Output of a DFT surrogate for known or invented materials

O interstitial migration in O1 Zn1 (space group #194) (path: the easiest) was studied in ML-r²SCAN on a learned potential's paths, where its migration barrier equals 1.0 eV. Within ML-r²SCAN, quasi-harmonic to first order, double perovskite NaLa$_2$TaO$_6$ is found to have a mean linear thermal expansion at 300 K by r2SCAN of 11 10⁻⁶/K. Within ML-r²SCAN, Cd/ZnS(110) is found to have an interface energy of 0.3 J/m². Cu vacancy ($\mathrm{Vac_{Cu}}$) diffusion in Ba1 Cd1 Cu2 Se3 Te1 (space group #8) (ion charge: 1, path: the easiest) was studied in ML-r²SCAN on a learned potential's paths, where its migration barrier equals 0.6 eV. Within ML-r²SCAN, YGe2Zn10 (space group Fmmm) is found to have a plasma frequency of 5.2 eV. Within ML-HSE06+SOC, the GaP$_{0.3125}$As$_{0.6875}$/Al$_{0.0625}$Ga$_{0.9375}$As$_{0.5625}$P$_{0.4375}$ heterojunction, coherently strained to (110)-oriented InP (remark: this method failed a lab check) is found to have an electron barrier from the first layer into the second of 0.1 eV. A dilute Ru solute in Mn (space group I-43m) was studied in ML-r²SCAN, where its heat of solution from its element equals -0.7 eV. the In$_{0.0625}$Al$_{0.5}$Ga$_{0.4375}$N/Mg$_{0.375}$Cd$_{0.1875}$Zn$_{0.4375}$O heterojunction, coherently strained to (0001)-oriented In$_{0.25}$Ga$_{0.75}$N was studied in ML-HSE06+SOC (remark: this method failed a lab check), where its hole barrier from the first layer into the second equals 0.1 eV. Within ML-r²SCAN with HSE06's shift, Sb$_7$Te$_{33}$Se$_{60}$ glass (remark: a learned potential made the glass; this method failed a lab check) is found to have a predicted Tauc gap of 0.8 eV. Within ML-r²SCAN, Ga2 Ru3 Ta1 (space group #123) is found to have a predicted band gap of 0.0 eV. Ga$_{48}$Ge$_{11}$Si$_8$Se$_{33}$ glass was studied in ML-r²SCAN+D3 (remark: a learned potential made the glass), where its predicted gap without tail states equals 1.7 eV. the (20$\bar{1}$) Au2 Cu5 Zn4 surface (space group #12) was studied in ML-r²SCAN, where its surface energy equals 1.2 J/m2.